Crystal, Space group, Functional, Remark, Result
La2TaON3, P-1, ML-DFT (r2SCAN), -, "κ_L (avg., isotopically pure, 300 K, r2SCAN-BTE) 3.9 W m-1 K-1"
Tl2HgSnTe3S (010), Cm, ML-r2SCAN+rVV10, -, surface energy σ 0.36 J/m²
Ho4Sb2AsTe, P2/m, ML-r2SCAN+rVV10, -, formation energy per atom -1.55 eV/atom
Ta76Ni24 glass, -, ML-DFT (r2SCAN), a learned potential made the glass; the modulus is about 15% above a fully relaxed glass's, elastic modulus 142 GPa